Rough figures, taken from calculations and perturbed at random.

If you need the upper bound on the migration barrier (in all three dimensions) for vacancy-assisted diffusion of substitutional W on Ti sites in rutile TiO2 (doubly negative), approximate r2SCAN meta-GGA gives 3.7 eV.
In the case of Cd0.4375Mg0.5625Se/Hg0.25Cd0.75S on InP(001), the hole barrier from the first layer into the second from approximate HSE06 + spin-orbit coupling is about -0.12 eV.
The entry for diffusion of interstitial B in bulk 2H-WSe2 (singly positive) records the approximate r2SCAN meta-GGA upper bound on the migration barrier (in all three dimensions) as about 1.90 eV.
The segregation energy from the bulk obtained with approximate HSE06 + spin-orbit coupling for the indium impurity occupying silicon site 1 in plane 5, surrounded by 4 Si, at an amorphous Ti0.50Si0.50 contact on silicon (sample 10) is -0.4 eV.
For the electron barrier for the TaPd2/c-BN(110) interface (remark: this method failed its lab check), the approximate r2SCAN with HSE06 band edges value is 2.8 eV.
Note on MgZnO (Mg content 6.25%)/MgZnO (Mg content 37.5%), coherently strained to (0001)-oriented Mg0.3125Zn0.6875O (remark: this method failed a lab check: barrier for holes): hole barrier from the first layer into the second with approximate HSE06 + spin-orbit coupling is about 0.53 eV.
The segregation energy (from the interior of Ge) obtained with approximate HSE06 hybrid DFT for Ga in place of Ge or Si at the interface of Ge on Si(110) (1.59×10¹⁴ per cm²) is 0.07 eV.
For Ga on Zn's site next to a vacancy of Zn in InGaZnO4 (P2/m, an ordered alloy) (remark: the host may rearrange around Ga_Zn–v_Zn(+2); a lower state of Ga_Zn–v_Zn(+2) may be missing), approximate HSE06 hybrid DFT gives the metastable transition level below conduction band (+2/+1) as about 2.02 eV.
What does approximate HSE06 hybrid DFT give for the binding energy (positive if they attract) (between neutral defects) of C_O–Zn_In in c-In2O3? 3.9 eV.
In the approximate r2SCAN with HSE06 band edges description of the YIn3/Ge(110) interface (remark: this method failed its lab check), the electron barrier is -0.1 eV.
Applied to interstitial P in the amorphous film of an a-Ti0.50(Si,Ge)0.50/Si0.5Ge0.5 contact (site 1, 1 Ti, 2 Ge and 4 Si neighbors, sample 14), approximate HSE06 (VASP, unrelaxed, k points: 2) gives the shift of the electron barrier as 0.1 eV.
The approximate r2SCAN meta-GGA prediction for the energy relative to the main interface site (in place of Ga, in the second atomic layer of In0.5Ga0.5As) of Sn in place of Ga or In at the interface of In0.5Ga0.5As on InP(001) (1.43×10¹⁴ per cm²) is 0.1 eV.
Within approximate HSE06 hybrid DFT, the segregation energy (from the interior of Ge) for Si0.5Ge0.5 on Ge(001) with a substitutional Se impurity (Ge or Si site) at the interface (1.55×10¹⁴ per cm²) (remark: the alloy is an ordered stand-in) comes to about -0.06 eV.
For the hole barrier from the lower sheet into the upper for HfSe3 on PbI2 (remark: this method failed a lab check: barrier for holes), the approximate r2SCAN+rVV10 with HSE06 band edges value is -1.1 eV.
When F on O's site next to a vacancy of Y in cubic Y2O3 (Ia-3) is treated with approximate r2SCAN meta-GGA, the metastable transition level above valence band (-1/-2) is about 0.92 eV.
Within approximate HSE06 hybrid DFT, the migration barrier (in all three dimensions) for vacancy-assisted diffusion of substitutional N on O sites in rock-salt MgO (singly negative) comes to about 5.08 eV.
